Values estimated by a neural network for possibly hypothetical materials (not first-principles results):

With ML-HSE06 + spin-orbit coupling, we obtain for the junction between In₀.₁₂₅Al₀.₆₈₇₅Ga₀.₁₈₇₅N and ZnO on a (0001) Al₀.₈₁₂₅Ga₀.₁₈₇₅N substrate (remark: this method failed a lab check) a CBO (ZnO relative to In₀.₁₂₅Al₀.₆₈₇₅Ga₀.₁₈₇₅N) of -0.79 eV. With ML-HSE06 + spin-orbit coupling, we obtain for the junction between Si₀.₃₁₂₅Ge₀.₆₈₇₅ and Si₀.₁₅₆₂₅Ge₀.₈₄₃₇₅ on a (001) Si substrate (remark: this method failed a lab check) a CBO (Si₀.₁₅₆₂₅Ge₀.₈₄₃₇₅ relative to Si₀.₃₁₂₅Ge₀.₆₈₇₅) of 0.07 eV. Calculations on GaAs/In0.875Ga0.125As on Al0.8125Ga0.1875As(110) with ML-HSE06 + spin-orbit coupling (remark: this method failed a lab check) yield a CBO (In₀.₈₇₅Ga₀.₁₂₅As relative to GaAs) of -0.48 eV. Calculations on the junction between In₀.₀₆₂₅Al₀.₃₁₂₅Ga₀.₆₂₅P and In₀.₅Ga₀.₅As₀.₂₅P₀.₇₅ on a (110) GaAs substrate with ML-HSE06 + spin-orbit coupling (remark: this method failed a lab check) yield a CBO (In₀.₅Ga₀.₅As₀.₂₅P₀.₇₅ relative to In₀.₀₆₂₅Al₀.₃₁₂₅Ga₀.₆₂₅P) of -0.09 eV.